Surrogate-model predictions (not simulated directly).

When Ca5Y6Al20Ni12Ir10 in Imma is calculated with ML-DFT-r2SCAN, the absorptive part ε_2 of the interband dielectric function averaged from 800 to 2500 nm is 41.
We ran ML-DFT-r2SCAN on CaIrCuSn in F-43m and found that its absorptive part ε_2 of the interband dielectric function averaged from 800 to 2500 nm is 22.
When PdIr9Al2 in P4/mmm is calculated with ML-DFT-r2SCAN, the absorptive part ε_2 of the interband dielectric function averaged from 800 to 2500 nm is 76.
We ran ML-DFT-r2SCAN on HfAl5AgAu in P1 and found that its absorptive part ε_2 of the interband dielectric function averaged from 800 to 2500 nm is 40.
When SrRh4CuAs2 in #166 is calculated with ML-DFT-r2SCAN, the absorptive part ε_2 of the interband dielectric function averaged from 800 to 2500 nm is 29.
When LaMn3Ni3Ag6Rh2 in #119 is calculated with ML-DFT-r2SCAN, the absorptive part ε_2 of the interband dielectric function averaged from 800 to 2500 nm is 41.
We ran ML-DFT-r2SCAN on Rh5In2 in #166 and found that its absorptive part ε_2 of the interband dielectric function averaged from 800 to 2500 nm is 61.
When Sr2Cu3AuSb4 in #115 is calculated with ML-DFT-r2SCAN, the absorptive part ε_2 of the interband dielectric function averaged from 800 to 2500 nm is 15.
We ran ML-DFT-r2SCAN on Co5Zn6Mo in #71 and found that its absorptive part ε_2 of the interband dielectric function averaged from 800 to 2500 nm is 41.
When Sr4CaGe3 in P-3m1 is calculated with ML-DFT-r2SCAN, the absorptive part ε_2 of the interband dielectric function averaged from 800 to 2500 nm is 7.
When Rh2Ag in #164 is calculated with ML-DFT-r2SCAN, the absorptive part ε_2 of the interband dielectric function averaged from 800 to 2500 nm is 70.
We ran ML-DFT-r2SCAN on Sc6Ga3Ag3Se5F4 in C2/m and found that its absorptive part ε_2 of the interband dielectric function averaged from 800 to 2500 nm is 10.
We ran ML-DFT-r2SCAN on RbGa6CuS2 in #107 and found that its absorptive part ε_2 of the interband dielectric function averaged from 800 to 2500 nm is 23.
When MgNb2Ir2 in #127 is calculated with ML-DFT-r2SCAN, the absorptive part ε_2 of the interband dielectric function averaged from 800 to 2500 nm is 36.
When Ta6Nb5Pt in #71 is calculated with ML-DFT-r2SCAN, the absorptive part ε_2 of the interband dielectric function averaged from 800 to 2500 nm is 51.
We ran ML-DFT-r2SCAN on Nb3In6Ni2Ir4 in #127 and found that its absorptive part ε_2 of the interband dielectric function averaged from 800 to 2500 nm is 42.
When Ag2Bi2Al in #15 is calculated with ML-DFT-r2SCAN, the absorptive part ε_2 of the interband dielectric function averaged from 800 to 2500 nm is 45.
When Y3Mg in #123 is calculated with ML-DFT-r2SCAN, the absorptive part ε_2 of the interband dielectric function averaged from 800 to 2500 nm is 29.
When Mg2TiAgAu in P-6m2 is calculated with ML-DFT-r2SCAN, the absorptive part ε_2 of the interband dielectric function averaged from 800 to 2500 nm is 43.
We ran ML-DFT-r2SCAN on TaCo4Al5 in #123 and found that its absorptive part ε_2 of the interband dielectric function averaged from 800 to 2500 nm is 35.
When IrIn31Sb32 in P-43m is calculated with ML-DFT-r2SCAN, the absorptive part ε_2 of the interband dielectric function averaged from 800 to 2500 nm is 7.
We ran ML-DFT-r2SCAN on SrAg6In4 in P-6 and found that its absorptive part ε_2 of the interband dielectric function averaged from 800 to 2500 nm is 45.
When Cu5HgPt2 in Cmmm is calculated with ML-DFT-r2SCAN, the absorptive part ε_2 of the interband dielectric function averaged from 800 to 2500 nm is 37.
When ScZr2Bi in #123 is calculated with ML-DFT-r2SCAN, the absorptive part ε_2 of the interband dielectric function averaged from 800 to 2500 nm is 37.
We ran ML-DFT-r2SCAN on La2CuC in #63 and found that its absorptive part ε_2 of the interband dielectric function averaged from 800 to 2500 nm is 19.
We ran ML-DFT-r2SCAN on Nd4YCa5 in #123 and found that its absorptive part ε_2 of the interband dielectric function averaged from 800 to 2500 nm is 34.
We ran ML-r2SCAN+rVV10 on EuAgSn in P63/mmc and found that its absorptive part ε_2 of the interband dielectric function averaged from 800 to 2500 nm is 20.
We ran ML-r2SCAN+rVV10 on Ba2GaSnP in #11 and found that its absorptive part ε_2 of the interband dielectric function averaged from 800 to 2500 nm is 9.
We ran ML-DFT-r2SCAN on SrRh2Si2 in #129 and found that its absorptive part ε_2 of the interband dielectric function averaged from 800 to 2500 nm is 44.
When Zr6RhIr2 in #164 is calculated with ML-DFT-r2SCAN, the absorptive part ε_2 of the interband dielectric function averaged from 800 to 2500 nm is 43.
When Ti5Ir2Sb in I4/mcm is calculated with ML-DFT-r2SCAN, the absorptive part ε_2 of the interband dielectric function averaged from 800 to 2500 nm is 42.
When NbNiPdZn in #123 is calculated with ML-DFT-r2SCAN, the absorptive part ε_2 of the interband dielectric function averaged from 800 to 2500 nm is 46.